Estimates, from a fitted model

Columns: ML-estimated bandgap [electron volts]; ML-estimated enthalpy of formation [eV/atom]
AlS0.15Te0.85 = 1.9 -0.57
SrNa$_2$GeO$_4$ = 4.8 -2.38
AsSiPt = 0.78 -0.52
Ca$_3$As$_{0.1}$P$_{1.9}$O$_8$ = 6.8 -3.22
Dy$_2$B$_{16}$Br$_4$O$_{25}$ = 6.0 -2.65
Al$_{0.28}$In$_{0.72}$N = 1.9 -0.50
Ag3AsS1.2Se1.8 = 1.9 -0.16
Ag$_2$CsBO$_3$ = 2.7 -1.42
CdSb$_{0.29}$As$_{0.71}$ = 0.52 -0.11
Rb2TiBr2Cl4 = 1.9 -1.95
Sr$_{1.88}$Ba$_{0.12}$SnO$_4$ = 4.5 -2.77
ErICl$_6$ = 2.8 -1.39
KCr$_{0.9}$As$_{0.1}$S$_2$O$_8$ = 3.1 -1.88
AuLi$_2$KI$_6$ = 1.2 -0.91
BiS$_{0.2}$Se$_{0.8}$Cl = 1.6 -0.67
CdS$_{0.9}$Se$_{0.1}$ = 2.3 -0.77
CoGa$_4$Tb$_6$Ge$_2$S$_{20}$ = 2.0 -1.49
BaSe$_{0.98}$K$_{0.02}$ = 3.6 -2.31
Eu$_3$Si$_2$S$_8$Cl = 2.0 -1.66
CsH2(ClO3)3 = 7.8 -0.51
AlSnNO$_4$ = 3.4 -1.91
Pr$_{0.02}$Eu$_{0.98}$O = 1.0 -3.17
Tb$_{0.5}$Eu$_{0.5}$ScO$_3$ = 3.4 -3.82
Tl$_{1.8}$Rb$_{0.2}$TeCl$_6$ = 2.6 -0.94